These calculated values have been blurred a little, so none is exact.

Note that the approximate r²SCAN+rVV10 with HSE06 band edges VBO (KNdTe2 relative to Ag2ZnSiO4) for KNdTe2 (10-11) deposited on Ag2ZnSiO4 (010) (remark: 4f levels left out) is about 1.82 eV.
In this work, the VBO (RbF relative to InGaN2) for RbF (100) deposited on InGaN2 (100) [wurtzite (11-20)] at the approximate r²SCAN+rVV10 with HSE06 band edges level is about -4.31 eV.
The approximate r²SCAN+rVV10 with HSE06 band edges data give the VBO (Ag3PS4 relative to CaWO4) for Ag3PS4 (010) deposited on CaWO4 (112) as 2.8 eV.
Here the VBO (LaBO3 relative to BiOF) for LaBO3 (101) deposited on BiOF (001) is given by approximate r²SCAN+rVV10 with HSE06 band edges as 0.9 eV.
The VBO (Sr4As2O relative to Ga2AsP) obtained with approximate r²SCAN+rVV10 with HSE06 band edges for Sr4As2O (001) deposited on Ga2AsP (001) [zincblende (100)] is -0.74 eV.
Approximate r²SCAN+rVV10 with HSE06 band edges VBO (HoNiSb relative to K2O) for HoNiSb (110) deposited on K2O (110) (remark: 4f levels left out): about 2.62 eV.
The approximate r²SCAN+rVV10 with HSE06 band edges result for the VBO (SiSe2 relative to CaNb2O4) of Ibam SiSe2(100) on Pbcm CaNb2O4(010) is about -2.3 eV.
For HgCdTe2 (100) [zincblende (110)] deposited on rhombohedral Al2O3 (01-12), the VBO (HgCdTe2 relative to Al2O3) expected from approximate r²SCAN+rVV10 with HSE06 band edges is 2.73 eV.
System: R-3m KDyS2(10-14) on R3m GeTe(11-20) (remark: 4f levels left out); functional: approximate r²SCAN+rVV10 with HSE06 band edges; VBO (KDyS2 relative to GeTe): about -1.6 eV.
In the approximate r²SCAN+rVV10 with HSE06 band edges description of Bi2OS2 (001) deposited on HfSe3 (001), the VBO (Bi2OS2 relative to HfSe3) is 0.02 eV.
For PbSe (100) deposited on InGaAs2 (100) [zincblende (110)], the VBO (PbSe relative to InGaAs2) expected from approximate r²SCAN+rVV10 with HSE06 band edges is 0.14 eV.
Method: approximate r²SCAN+rVV10 with HSE06 band edges; property: VBO (SrS relative to InGaZnO4); structure: SrS (100) deposited on InGaZnO4 (11-20); value: 0.1 eV.
In the case of Ga2AsP (100) [zincblende (110)] deposited on InS (100), the VBO (Ga2AsP relative to InS) from approximate r²SCAN+rVV10 with HSE06 band edges is 1.9 eV.
Within the approximate r²SCAN+rVV10 with HSE06 band edges approximation, the VBO (ZnO2H2 relative to Rb2PtCl6) for ZnO2H2 (001) deposited on Rb2PtCl6 (100) takes the value -0.2 eV.
